Task: estimate the ML model of a dielectric-dependent hybrid with spin–orbit coupling result for the junction between β-Al1.5Ga0.5O3 and β-Al1.25In0.5Ga0.25O3 (substrate: β-Al0.75In0.25GaO3(−201)) (remark: this method failed a lab check).
Answer: band offset VBM(β-Al1.5Ga0.5O3) − VBM(β-Al1.25In0.5Ga0.25O3) -0.5 eV